Estimated by a model fitted to DFT

Task: estimate the ML-estimated HSE06 result for potassium at a germanium site beside arsenic at a silicon site in SiGe, ordered as zinc blende (the real alloy is random).
Answer: binding energy (positive if they attract) (As_Si(+1) + K_Ge(-1) → As_Si–K_Ge(0)) 1.12 eV

Q: What does estimated r2SCAN give for the 0 state of C_int in AlN in P63mc (wurtzite)?
A: The migration energy is 1.84 eV.

Q: What does ML-estimated HSE06 give for the K-on-Al substitution paired with the Ga-on-Al substitution at nearest-neighbour distance in alpha-Al2O3 in R-3c?
A: The energy lowering upon pairing, Ga_Al(-2) + K_Al(-2) → Ga_Al–K_Al(-4) is -1.09 eV.

Q: What does surrogate HSE06 give for a single Cl atom replacing F next to a single C interstitial in fluorite CaF2?
A: The binding energy (positive if they attract) (Cl_F(0) + C_i(+4) → Cl_F–C_i(+4)) is 1.29 eV.

Q: What does ML-HSE06 give for a nearest-neighbor pair of substitutional Ti on the C sublattice and a P_Si substitution in 4H-SiC in P63mc (remark: shallow levels aren't counted)?
A: The ε(+2/+1) referenced to the valence band edge is 0.33 eV.

Task: estimate the surrogate HSE06 result for a nearest-neighbor pair of an Y atom occupying a Ga site and S in place of one N atom in wurtzite GaN.
Answer: binding energy (positive if they attract) (S_N(+1) + Y_Ga(0) → S_N–Y_Ga(+1)) -0.15 eV

Q: What does estimated HSE06 give for S on the O site next to a H atom at an interstitial site in monoclinic ZrO2 (remark: shallow levels aren't counted)?
A: The transition level for +5/+3 relative to the VBM is 1.24 eV.

Q: What does estimated HSE06 give for Mg on Si's site next to interstitial Cr in alpha-quartz SiO2 in P3221?
A: The energy released by the reaction Mg_Si(-2) + Cr_i(0) → Mg_Si–Cr_i(-2) is 0.72 eV.

Q: What does surrogate HSE06 give for As at a Ge site paired with Sr on the Ge site in rutile GeO2 in P42/mnm (remark: shallow levels aren't counted)?
A: The transition level for +1/0 relative to the VBM is 0.79 eV.

Task: estimate the ML-HSE06 result for Sn on In's site next to interstitial Li in bixbyite In2O3.
Answer: reaction energy gain for Sn_In(+1) + Li_i(+1) → Sn_In–Li_i(+2) -0.35 eV

Task: estimate the surrogate HSE06 result for one Na atom in place of a host Ga atom directly beside an extra Li atom between lattice sites in monoclinic Ga2O3.
Answer: binding energy (positive if they attract) (Fermi level at the host's own trapped hole's level) 0.27 eV

Q: What does ML-estimated HSE06 give for a Ca atom occupying a Hf site paired with interstitial Fe in monoclinic HfO2?
A: The binding energy (positive if they attract) (Ca_Hf(-1) + Fe_i(+3) → Ca_Hf–Fe_i(+2)) is 2.36 eV.